{"compound": "RbInSe2 (rubidium indium selenide)", "space_group": "C2/c, monoclinic", "method": "ML-r²SCAN+rVV10", "stiffness coefficient c33 [GPa]": 45}
{"compound": "TiCrSnC", "space_group": "P6_3mc, hexagonal", "method": "ML-r²SCAN", "stiffness coefficient c33 [GPa]": 238}